# Neural-network predictions for materials that may not exist (not first-principles results)

Calculations on In0.6875Al0.3125P/In0.125Ga0.875As0.8125P0.1875 on GaAs(001) with ML-HSE06+SOC (remark: this method failed a lab check) yield a valence band lineup (In0.6875Al0.3125P measured from In0.125Ga0.875As0.8125P0.1875) of -0.50 eV.
Calculations on a neutral missing Cu atom (v_Cu) in Ba2RhCu (space group Pmmn, #59) (at the Cu-rich extreme) with ML-r2SCAN meta-GGA yield an E_form of 0.40 eV.
Calculations on a neutral missing O atom (v_O) in SrCaTi2O6 (space group Cmcm, #63) (at the O-rich extreme) with ML-r2SCAN meta-GGA yield an E_form of 5.23 eV.
Calculations on a VPt/6H-SiC(000-1) Schottky contact with ML-r2SCAN with HSE06 band edges (remark: this method failed a lab check) yield an n-type Schottky barrier height of 0.94 eV.
With ML-r2SCAN meta-GGA, we obtain for CaBi2O4 (space group Fd-3m) (at 300 K) an isotopically pure lattice thermal conductivity of 3.4 W/(m K).
Calculations on a native Rb interstitial (Rb_i) in K2RbLi3N6O18 (space group Cc, #9) (in the growth limit that most favours this defect) with ML-r2SCAN with HSE06 band edges (remark: further charges may be stable) yield an energy of defect formation with the Fermi level at the gap centre of 1.37 eV.
With ML-r2SCAN with HSE06 band edges, we obtain for a native O interstitial (O_i) in PbGaSbO6 (space group P42nm, #102) (in the growth limit that most favours this defect) (remark: further charges may be stable) an energy of defect formation with the Fermi level at the gap centre of 3.29 eV.
With ML-r2SCAN meta-GGA, we obtain for V3Ga7Fe6AgIr (space group R3m, #160) a ħω_p of 2.24 eV.
With ML-r2SCAN meta-GGA, we obtain for YAgAl2 (space group Cmcm, #63) a shear modulus μ of 51 GPa.
With ML-r2SCAN meta-GGA, we obtain for Zr4BN3(0001) surface (space group R-3m, #166) a work function of 4.41 eV.
Calculations on a native O interstitial (O_i) in BeCO3 (space group P63/m, #176) with ML-HSE06 hybrid DFT (remark: further charges may be stable) yield a (0/-) defect level above the top of the valence band of 3.50 eV.
Calculations on KCdB3O6 (space group C2/c, #15) (temperature: 300) with ML-r2SCAN meta-GGA yield a Tr(κL)/3 of the isotopically pure material at 300 K (BTE, r2SCAN functional) of 1.53 W/(m K).
With ML-r2SCAN+rVV10, we obtain for a neutral Ba vacancy in Ba3P (space group P63/mcm) (Ba-rich) an E_form of 0.98 eV.
Calculations on Np2PaAg9O12 (space group P-1, #2) with ML-HSE06 hybrid DFT yield an estimated bandgap energy of 2.10 eV.
Calculations on Zn0.9375Mg0.0625Te/In0.5Al0.5As0.375P0.625 on GaSb(001) with ML-HSE06+SOC (remark: this method failed a lab check) yield a valence band lineup (Zn0.9375Mg0.0625Te measured from In0.5Al0.5As0.375P0.625) of 0.11 eV.
Calculations on GaAs/GaAs0.9375Sb0.0625 on In0.0815Ga0.9185As(001) with ML-HSE06+SOC (remark: this method failed a lab check) yield a valence band lineup (GaAs measured from GaAs0.9375Sb0.0625) of -0.08 eV.
With ML-r2SCAN+rVV10, we obtain for TiW(110) [Fd-3m] [bcc (110)] with a Nb5Te4(110) [I4/m] overlayer (remark: this method failed a lab check) a work of separation W_sep of 2.17 J/m².
With ML-r2SCAN+rVV10, we obtain for Y4N2Te2S(20-1) surface (space group C2/m, #12) a surface formation energy of 0.73 J/m².
With ML-r2SCAN with HSE06 band edges, we obtain for an YGa2/Si(001) Schottky contact, with Li segregated at the interface (remark: this method failed a lab check) an n-type Schottky barrier height of 0.21 eV.
With ML-r2SCAN meta-GGA, we obtain for CuAl4 (space group I4/mmm) an estimated bandgap energy of 0.00 eV.
Calculations on Cs2H2As2O7 (space group C2/c, #15) with ML-r2SCAN meta-GGA yield a formation enthalpy of -1.54 eV atom⁻¹.
Calculations on Al2NiSi2 (space group Pmma, #51) with ML-r2SCAN meta-GGA yield a ħω_p of 4.88 eV.
With ML-r2SCAN+rVV10 with HSE06 band edges, we obtain for ZnGa2O4(100) [Fd-3m] covered by NaBiO3(0001) [R-3] a valence band lineup (NaBiO3 measured from ZnGa2O4) of -0.02 eV.
Calculations on LuGaPt3Rh2 (space group Immm) with ML-r2SCAN meta-GGA yield an estimated bandgap energy of 0.00 eV.